Predictions of a model fitted to DFT (not simulated directly):

* amorphous gallium-germanium-tellurium-selenium (14 at.% Ga, 25 at.% Ge, 30 at.% Te and 31 at.% Se): ML-r2SCAN+D3 (remark: a learned potential made the glass) predicted gap without tail states 1.25 eV
* amorphous Al75Ta15Y10 oxide: ML-r2SCAN (remark: a learned potential made the glass) predicted gap with tail states 4.04 eV
* amorphous germanium-arsenic-tellurium (17 at.% Ge, 27 at.% As and 56 at.% Te): ML-HSE06 (remark: a learned potential made the glass) predicted gap without tail states 1.37 eV
* amorphous Si20.5Y11.1Sc4.3O64.1: ML-r2SCAN (remark: a learned potential made the glass) predicted gap with tail states 4.60 eV
* amorphous Te24.2Sr13.6O62.1: ML-HSE06 (remark: a learned potential made the glass) predicted gap with tail states 3.71 eV
* amorphous GeS3: ML-r2SCAN+D3 (remark: a learned potential made the glass) predicted gap without tail states 2.45 eV
* amorphous Sr58Si34Ta8 oxide: ML-HSE06 (remark: a learned potential made the glass) predicted gap with tail states 5.09 eV
* amorphous Y72Sr17Si11 oxide: ML-r2SCAN (remark: a learned potential made the glass) predicted gap with tail states 3.95 eV
* amorphous Si29.3Sr3.5Sc2.1O65.2: ML-r2SCAN (remark: a learned potential made the glass) predicted gap with tail states 4.49 eV
* amorphous Si18.8La13.4Sc4O63.8: ML-HSE06 (remark: a learned potential made the glass) predicted gap with tail states 5.76 eV
* amorphous germanium-silicon-selenium (48 at.% Ge, 8 at.% Si and 44 at.% Se): ML-HSE06 (remark: a learned potential made the glass) predicted gap without tail states 1.74 eV
* amorphous Ti20.3Ga17.3O54.3N8.1: ML-r2SCAN (remark: a learned potential made the glass) predicted gap with tail states 2.54 eV
* amorphous gallium-silicon-tellurium-selenium (13 at.% Ga, 6 at.% Si, 56 at.% Te and 25 at.% Se): ML-HSE06 (remark: a learned potential made the glass) predicted gap without tail states 1.43 eV
* amorphous gallium-germanium-arsenic-tellurium (10 at.% Ga, 13 at.% Ge, 16 at.% As and 61 at.% Te): ML-HSE06 (remark: a learned potential made the glass) predicted gap without tail states 1.35 eV
* amorphous germanium-tellurium-selenium (18 at.% Ge, 79 at.% Te and 3 at.% Se): ML-HSE06 (remark: a learned potential made the glass) predicted gap without tail states 1.28 eV
* amorphous bismuth-sulfur (18 at.% Bi and 82 at.% S): ML-r2SCAN+D3 (remark: a learned potential made the glass) predicted gap without tail states 1.57 eV
* amorphous Si28.7Mg11.2O43.3N16.8: ML-r2SCAN (remark: a learned potential made the glass) predicted gap with tail states 3.51 eV
* amorphous arsenic-antimony-selenium (14 at.% As, 14 at.% Sb and 72 at.% Se): ML-r2SCAN+D3 (remark: a learned potential made the glass) predicted gap without tail states 1.30 eV
* amorphous germanium-silicon-tellurium-selenium (12 at.% Ge, 10 at.% Si, 8 at.% Te and 70 at.% Se): ML-HSE06 (remark: a learned potential made the glass) predicted gap without tail states 2.26 eV
* amorphous Si22.9Al11.1Ti3O52.3N10.7: ML-HSE06 (remark: a learned potential made the glass) predicted gap with tail states 3.60 eV
* amorphous Si28.8Ga5.5O65.8: ML-HSE06 (remark: a learned potential made the glass) predicted gap with tail states 5.73 eV
* amorphous Si22.3Mg19.8O45.2N12.8: ML-r2SCAN (remark: a learned potential made the glass) predicted gap with tail states 3.41 eV
* amorphous Y58Si29Ta13 oxynitride with 8% N: ML-r2SCAN (remark: a learned potential made the glass) predicted gap with tail states 3.74 eV
* amorphous Te23.7Mg14.5O61.8: ML-r2SCAN (remark: a learned potential made the glass) predicted gap with tail states 2.59 eV